Values estimated by a neural network for possibly hypothetical materials (not first-principles results).

YGa2 on 3C-SiC(110) was studied in ML-r2SCAN, where its specific interfacial energy equals 2.07 J/m².

Zr5Te4 on BAs(110) was studied in ML-r2SCAN, where its specific interfacial energy equals 0.58 J/m².

Within ML-r2SCAN, MoP on Si(110) is found to have a specific interfacial energy of 1.32 J/m².

RhGe on Ga2AsP(001) was studied in ML-r2SCAN, where its specific interfacial energy equals 1.02 J/m².

YH2 on InGaAs2(001) was studied in ML-r2SCAN, where its specific interfacial energy equals -0.56 J/m².

LaSn3 on β-Ga2O3(001) was studied in ML-r2SCAN, where its specific interfacial energy equals -0.91 J/m².

Within ML-r2SCAN, Ru2B3 on Ga2AsP(110) is found to have a specific interfacial energy of 1.21 J/m².

NiBi2 on SiGe(110) was studied in ML-r2SCAN, where its specific interfacial energy equals 0.36 J/m².

Ta on AlN(0001) was studied in ML-r2SCAN, where its specific interfacial energy equals 2.03 J/m².

LaH2 on 6H-SiC(000-1) was studied in ML-r2SCAN, where its specific interfacial energy equals 1.57 J/m².

TaIr3 on Ga2AsP(110) was studied in ML-r2SCAN, where its specific interfacial energy equals 1.14 J/m².

Lu5Si3 on ZnO(000-1) was studied in ML-r2SCAN, where its specific interfacial energy equals -5.47 J/m².